Calculated results with some random noise added

approximate r2SCAN gives migration of interstitial N in ZnTe (space group F-43m) (zinc-blende, charge -1) (remark: The final single points moved r2SCAN's barrier by +0.13 eV, so it depends on the k-points, or on which electronic state a run finds) a long-range migration barrier (in all three dimensions) of 1.38 eV.

approximate r2SCAN predicts that Mo_Au bound to a nearest-neighbour Au vacancy in fcc Au has a migration enthalpy (in all three dimensions) of 1.3 eV.

approximate HSE06 gives Ga migration by the vacancy mechanism in SnO2 (space group P42/mnm) (rutile, on Sn's site, paired with a vacancy of Sn, charge -5) (remark: r2SCAN's barrier changed by -0.32 eV from the smaller supercell to the larger, so it may not be converged in the cell's size; The guest and the vacancy have formal charges of one sign, so they may repel, and be kept together only by the definition) a migration enthalpy (along [0 0 1]) of 1.8 eV.

approximate r2SCAN gives the +3 state of Cl_O–V_O pair in GeO2 (space group P3121) (α-quartz) (remark: The guest and the vacancy have formal charges of one sign, so they may repel, and be kept together only by the definition) a migration barrier (along [0 0 1]) of 2.5 eV.

approximate r2SCAN predicts that H_i [-1] in BN (space group P63/mmc) (hexagonal) has a migration energy (within the (0 0 1) plane) of 0.47 eV.

approximate r2SCAN predicts that the 0 state of Zn_int in zinc-blende GaP has a migration barrier (in all three dimensions) of 1 eV.

approximate HSE06 gives interstitial Cu atoms with charge +1 in Y3Al5O12 (space group Ia-3d) (garnet) a diffusion barrier (in all three dimensions) of 0.36 eV.

approximate r2SCAN predicts that Au interstitial with charge +1 in CdTe (space group F-43m) (zinc-blende) has a migration barrier (in all three dimensions) of 0.44 eV.

approximate HSE06 gives diffusing Cl interstitials in the -1 charge state in ZrSiO4 (zircon-type) (remark: In r2SCAN a form with the displaced host atom further from the guest, or the host further rearranged, lies up to 0.5 eV below the lowest compact form) a rate-limiting migration barrier (along [0 0 1]) of 0.06 eV.

approximate r2SCAN predicts that In migration by the interstitial mechanism in LiTaO3 (space group R3c) (rhombohedral, charge +3) has an activation energy for migration (within the (0 0 1) plane) of 3.57 eV.

approximate r2SCAN gives interstitial Mn with charge +2 in Ga2O3 (space group C2/m) (β-phase, unpaired electrons: 5) a migration energy (along [0 1 0]) of 0.32 eV.

approximate r2SCAN gives mobile interstitial Fe with charge +1 in La2O3 (hexagonal, unpaired electrons: 3) a migration barrier (within the (0 0 1) plane) of 0.7 eV.

approximate HSE06 predicts that As(i) in charge state +1 in Si2N2O (orthorhombic) (remark: At the highest saddle the closed shell isn't the lowest electronic state; If the spin changes on the way, to 2 unpaired electrons, the barrier in r2SCAN could be as low as 0.53 eV; If the spin changes on the way, to 2 unpaired electrons, the barrier in HSE06 could be as low as 0.58 eV) has a kinetic barrier to long-range diffusion (along [0 0 1]) of 0.59 eV.

approximate HSE06 predicts that Li interstitial, q = +1 in SiC (4H) has a migration enthalpy (within the (0 0 1) plane) of 2.2 eV.

approximate HSE06 predicts that Zn-site Cd with an adjacent Zn vacancy with charge -2 in ZnO (space group P63mc) (wurtzite) has a migration barrier (in all three dimensions) of 1.06 eV.

approximate r2SCAN gives Br interstitial [-1] in orthorhombic YF3 a migration energy (within the (1 0 0) plane) of 0.91 eV.